These calculated values have been blurred a little, so none is exact

approximate HSE06 run on Hf1 O2 (Pca21), Sc_Hf-F_O complex finished: E_bind (F_O^{1-} + Sc_Hf^{1-} -> (F_O-Sc_Hf)^{2-}, energy cost of separating the pair) = 0.04 eV
approximate HSE06 run on 4H-SiC (P63mc), F_C-C_Si complex finished: E_bind (C_Si^{0} + F_C^{0} -> (C_Si-F_C)^{0}, energy cost of separating the pair) = 2.31 eV